Estimates from a network trained on simulations for real and hypothetical materials (not first-principles results):

| compound | symmetry | case | functional | remark | result |
|---|---|---|---|---|---|
| LiCl(001) with a Sn(100) overlayer | - | - | ML-r2SCAN+rVV10 with HSE06 band edges | - | Schottky barrier to the conduction band 4.02 eV |
| YHf2N3 | Immm | (103) surface | ML-DFT (r2SCAN) | - | work function 1.74 eV |
| Zn0.49W0.32In0.19O1.73 glass | - | - | ML-r2SCAN+rVV10 | a learned potential made the glass | ρ 6.29 g/cc |
| Ba2ScSbO6 | No. 14 | - | ML-DFT (r2SCAN) | - | optical dielectric constant 4.18 |
| SiTe | No. 5 | - | ML-r2SCAN+rVV10 and PBEsol+U | - | static relative permittivity 12.8 |
| CsKMgH4 | No. 63 | - | ML-DFT (r2SCAN) | - | estimated bandgap energy 3.55 eV |
| ZnZrO3 | R3c | (10-11) surface | ML-DFT (r2SCAN) | - | ionization potential (IP) 6.39 eV |
| RhPt4Nb5 | No. 123 | - | ML-DFT (r2SCAN) | - | bulk modulus B_0 250 GPa |
| PbFeO3 | No. 87 | vacant Fe site (VFe), in the growth that favours it most | ML-r2SCAN with HSE06 band edges | further charges may be stable | E_form (E_F at midgap) 2.38 eV |
| α-Ga(100) on a hexagonal Sc2O2S(0001) substrate, lattice match 2 | - | - | ML-r2SCAN+rVV10 | this method failed a lab check | work of separation per unit area 0.48 J m-2 |
| LaPd4Zn6 | No. 187 | - | ML-DFT (PBEsol) | - | bulk modulus B_0 120 GPa |
| hexagonal TaB2(0001) on a fcc Al(111) substrate | - | - | ML-r2SCAN+rVV10 | this method failed a lab check | work of separation per unit area 4.17 J m-2 |
| Zr4N3As(10-11) surface | No. 194 | - | ML-DFT (r2SCAN) | - | surface energy per unit area 1.83 J m-2 |
| orthorhombic TiSi(210)/hexagonal WS2(0001) contact | - | - | ML-r2SCAN+rVV10 with HSE06 band edges | this method failed a lab check | Schottky barrier to the conduction band 0.47 eV |
| Ga4Te4 | P21/c | (10-1) surface | ML-r2SCAN+rVV10 | - | surface energy per unit area 0.27 J m-2 |
| C2/m TiO(001) on P63/mmc CuScO2(10-10) | - | - | ML-r2SCAN+rVV10 | this method failed a lab check | work of separation per unit area 1.90 J m-2 |
| BaMnSn(001) surface | No. 129 | from the bulk band edges | ML-hybrid DFT (HSE06) | - | ionization potential (IP) 2.00 eV |
| KBaYSi2O7 | No. 14 | F substitutional on O (FO) | ML-hybrid DFT (HSE06) | further charges may be stable | E(0/−1) - E_VBM 5.41 eV |
| LaMg6GaIr2 | No. 64 | Mg_i migration, path: the easiest | ML-r2SCAN on a learned potential's paths | - | migration energy barrier 0.31 eV |
| ordered K1.5Na0.5HfO3 | No. 12 | - | ML-DFT (r2SCAN) | - | m_e* 0.90 mₑ |
| Ba2PdP3(001) surface | No. 14 | - | ML-DFT (r2SCAN) | - | surface energy per unit area 0.62 J m-2 |
| amorphous Nb54In34Ga12 oxide | - | - | ML-r2SCAN with HSE06's shift | a learned potential made the glass; this method failed a lab check | estimated Tauc gap energy E_T 4.12 eV |
| CaSn0.25Ti0.75O3/YScO3 heterojunction, pseudomorphic on K0.5Ag0.5NbO3(001) | - | - | an ML model of a dielectric-dependent hybrid with spin–orbit coupling | this method failed a lab check | valence-band edge of CaSn0.25Ti0.75O3 above that of YScO3 -0.19 eV |
| Y2Ti4O11(11-20) surface | No. 167 | from the bulk band edges | ML-DFT (r2SCAN) | - | ionization potential (IP) 6.92 eV |
| Rb3Zn2NpS6 | C2/m | - | ML-r2SCAN+rVV10 | - | effective mass of holes 5.2 mₑ |
| tetragonal GeO2(100) on a X1-La2SiO5(100) substrate | - | - | ML-r2SCAN+rVV10 | this method failed a lab check | work of separation per unit area 0.60 J m-2 |
| CaBe2AsP3 | No. 3 | - | ML-DFT (r2SCAN) | - | static relative permittivity 14.4 |
| bilayer of ZrS | - | - | ML-r2SCAN+rVV10 | this method failed a lab check | separation energy per unit area 0.480 J m-2 |
| cubic Ge(110) on top of rhombohedral CuAlO2(01-12) | - | - | ML-r2SCAN+rVV10 with HSE06 band edges | - | valence-band edge of Ge above that of CuAlO2 1.75 eV |
| Li5TaAl11AgO22 | Cmcm | neutral O vacancy, O-rich | ML-DFT (r2SCAN) | - | formation energy E_f 5.64 eV |
| MgTiF6 | No. 148 | - | ML-r2SCAN, quasi-harmonic to first order | - | r²SCAN orientation-averaged coefficient of linear thermal expansion at room temperature 26.6 ppm/°C |
| FeB4/ZnO(0001) Schottky contact | - | - | ML-r2SCAN with HSE06 band edges | this method failed a lab check | Schottky barrier to the conduction band -0.60 eV |